Lu3Co2Al3 (space group Cmcm) / ML-r2SCAN / estimated bandgap 0.00 eV
Pm-3m NiAl(110) on I4/mmm Ba2HfS4(001) / ML-r2SCAN+rVV10 (remark: this method failed a lab check) / W$_{sep}$ 0.92 J m-2
TeSe (space group P1), $\mathrm{Sb_{Se}}$ center / ML-r2SCAN+rVV10 with HSE06 band edges (remark: further charges may be stable) / charge-state transition level (-1/0) referenced to the VBM 0.10 eV
BaSr$_2$TiO$_5$ (space group Immm) / ML-r2SCAN+D4 / E$_f$ -3.27 eV atom⁻¹